Zn6RbTe8 in P-3 by ML-r²SCAN+rVV10 → predicted VBM–CBM gap 0.00 eV
SnTe2 in Pa-3, paired Sn-on-Te and Te-on-Sn antisites, charge: 0 by ML-r²SCAN+rVV10 → energy cost of swapping two nearby atoms 1.06 eV
NiSi3/a-HfO2 interface by ML-r²SCAN (remark: a learned potential made the glass; this method failed a lab check) → WF_eff 3.78 eV
Cs2SiSe3 in P-1, substitutional Al on the Si site by ML-r²SCAN+rVV10 with HSE06 band edges (remark: further charges may be stable) → (0/-1) charge transition level above the VBM 1.22 eV
CoSi/AlGaSb2 (110) interface by ML-r²SCAN with HSE06 band edges (remark: this method failed a lab check) → barrier height ΦBn 0.36 eV
1L PtSe2 supported on CuZn (110) by ML-r²SCAN+rVV10 → unrelaxed separation energy per unit area 0.92 J/m2
ScRh on Ga2AsSb(001) by ML-r²SCAN with HSE06 band edges (remark: this method failed a lab check) → barrier height ΦBn -0.07 eV
Zn4SiTe4 in Amm2 by ML-r²SCAN+rVV10 → predicted VBM–CBM gap 0.67 eV
AlRh3Zr3 in Cmcm by ML-r²SCAN → plasma frequency ωp 3.37 eV
RuAl (110) [Pm-3m]/CuSbS2 (001) [Pnma] interface by ML-r²SCAN+rVV10 with HSE06 band edges (remark: this method failed a lab check) → barrier height ΦBn 0.64 eV
In/O-terminated diamond (001) interface by ML-r²SCAN with HSE06 band edges (remark: this method failed a lab check) → barrier height ΦBn 3.62 eV
Ir3Co3Cr2 in Pm by ML-r²SCAN → predicted VBM–CBM gap 0.00 eV